These calculated values have been blurred a little, so none is exact

formula; space group; system; functional; result
4H-SiC; -; complex formed by phosphorus at the carbon position and magnesium at the silicon position; approximate HSE; double donor level (1+/2+) above E_v -0.46 eV
monoclinic HfO2; -; complex formed by a copper interstitial and zirconium at the hafnium position; approximate HSE; transition level (1-/1+) above E_v 4.89 eV
monoclinic ZrO2; P21/c; Hf on Zr's site next to Ta on Zr's site; approximate HSE; donor level (0/1+) above E_v 4.83 eV